Learned estimates of DFT results for real and hypothetical materials (not simulated directly):

Calculations on GdB3S6 (C2/m) with ML-HSE06, on the structure from r2SCAN yield an ion-clamped dielectric constant of 5.15.
Calculations on CdZn2O3 (Cc, No. 9) with ML-r2SCAN+rVV10 (remark: without LO-TO splitting) yield a maximum zone-center phonon frequency (no LO-TO splitting) of 533 cm⁻¹.
With ML-r2SCAN and r2SCAN+rVV10, we obtain for Sr2GeSe4 (P2_1/m, No. 11) an ion-clamped dielectric constant of 5.69.
Calculations on the ZrMnPd6(112) surface (P4/mmm, No. 123) with ML-r²SCAN yield a surface energy per unit area of 1.68 J/m².
With ML-r2SCAN with HSE06's shift, we obtain for melt-quenched amorphous Ta0.71La0.29O2.21 (remark: a learned potential made the glass; this method failed a lab check) an estimated Tauc bandgap E_g of 4.87 eV.
With ML-r²SCAN, we obtain for Zn6Co5 (I4/mmm, No. 139) an estimated E_gap of 0.00 eV.
Calculations on Ag2O(100) (Pn-3m) on Cu2SiSe3(010) (Cc) with ML-r2SCAN+rVV10 with HSE06 band edges yield an E_v(Ag2O) - E_v(Cu2SiSe3) of -0.30 eV.
With ML-r2SCANh, we obtain for Cs4Bi2O5 (C2/m, No. 12) (remark: without LO-TO splitting) a maximum zone-center phonon frequency (no LO-TO splitting) of 644 cm⁻¹.
Calculations on the KAg2BN2(110) surface (I4/mmm, No. 139) (from the bulk band edges) with ML-r²SCAN yield an E_vac − E_VBM of 3.55 eV.
With ML-r2SCAN with HSE06 band edges, we obtain for V_Cs in Cs2Na4Be2O5 (P4_2/mnm, No. 136) (remark: further charges may be stable) a transition level ε(0/-) measured from the VBM of 1.19 eV.
Calculations on Pd on Al's site in In3AlAs4 (P-43m) with an ML model of the study of a defect (r2SCAN+rVV10, against HSE06's band edges) (remark: further charges may be stable) yield a mid-gap defect formation energy in the most favourable chemical-potential limit of 2.20 eV.
Calculations on CuPN2(110) (I-42d) covered by PdCoO2(0001) (R-3m), fit 4 with ML-r2SCAN+rVV10 (remark: this method failed a lab check) yield an interface separation energy of 3.37 J/m².
With ML-r2SCAN+rVV10 with HSE06 band edges, we obtain for monolayer arsenene on Td-WTe2 (remark: this method failed a lab check) an n-type barrier height of 1.18 eV.
Calculations on TmSbO4 (P-1, No. 2) with ML-HSE yield an ion-clamped dielectric constant of 3.82.
With ML-HSE06+SOC, we obtain for Zn0.4375Mg0.5625Se/In0.625Al0.375As on InP0.9375Sb0.0625(110) (remark: this method failed a lab check) an E_c(In0.625Al0.375As) - E_c(Zn0.4375Mg0.5625Se) of -0.33 eV.
With ML-r²SCAN, we obtain for the crystalline SnRu–amorphous Al2O3 interface, with 2 interfacial O atoms per nm² (remark: a learned potential made the glass; this method failed a lab check) an effective workfunction Φ_eff of 4.95 eV.
Calculations on the NbN(100)–single-layer WSSe (Se side down) interface with ML-r2SCAN+rVV10 with HSE06 band edges (remark: this method failed a lab check) yield an n-type barrier height of 0.35 eV.
Calculations on Nd3AgSn2Se8I2 (Pmm2, No. 25) with ML-r²SCAN (remark: without LO-TO splitting) yield a maximum zone-center phonon frequency (no LO-TO splitting) of 239 cm⁻¹.
Calculations on Hf3Si2 on Ge(111) with ML-r2SCAN with HSE06 band edges (remark: this method failed a lab check) yield an n-type barrier height of 0.53 eV.
Calculations on In2TeSe4 (C2, No. 5) with ML-r2SCAN+rVV10 yield a formation energy from the elements of -0.46 eV per atom.
Calculations on Si at infinite dilution in Al (P6_3/mmc, No. 194) with ML-r²SCAN yield a solution energy E_sol (elemental solute reference) of 0.67 eV.
With ML-r2SCAN with HSE06 band edges, we obtain for the interface between CoAl and AlN(10-10) (remark: this method failed a lab check) an n-type barrier height of 2.60 eV.
With ML-r2SCAN+rVV10, we obtain for NaLuS2(0001) (R-3m) covered by TiN(100) (Fm-3m) (remark: this method failed a lab check) an interface separation energy of 0.44 J/m².
With ML-r2SCAN+rVV10, we obtain for the CuN2H6SeBr(100) surface (P2_1/c, No. 14) an E_vac − E_VBM of 4.45 eV.